To the reader: each result here is what a machine-learned model estimates the named functional would give, not a calculation or measurement. Some random noise has been added.

Result for a tantalum substitutional on boron neighboring aluminum at an interstitial site in BN (F4̄3m, no. 216), estimated HSE level, pair binding energy (energy cost of separating the pair) for neutral defects: about -0.1 eV.
For a nearest-neighbor Pt<sub>Ge</sub>–Zr<sub>i</sub> pair in zinc-blende Si<sub>0.5</sub>Ge<sub>0.5</sub> (an ordered alloy), the pairing energy (neutral pair from neutral constituents, positive if bound) at the estimated HSE level of theory is 1.5 eV.
In this work, the segregation energy (final minus initial energy as the dopant leaves the semiconductor interior for the best interface site) for carbon on a host lattice site at the buried interface of Ta3Au-covered Si(110) (remark: an idealized interface) at the estimated r²SCAN level is -1.5 eV.
Estimated HSE predicts the binding energy (neutral pair from neutral constituents, energy cost of separating the pair) for the niobium–chromium complex (Nb_Ge–Cr_i) in α-germanium to be 2.0 eV.
For an interface between BaGe6 and Si(110) containing aluminum at an interstitial site (remark: an idealized interface), the segregation energy (dopant energy at the best interface site minus that inside the semiconductor) expected from estimated r²SCAN is -2.20 eV.
Q: What is the estimated HSE binding energy (positive if they attract) (between neutral defects) for the complex formed by an interstitial palladium atom and an interstitial titanium atom in cubic scandium oxide? A: 1.53 eV.
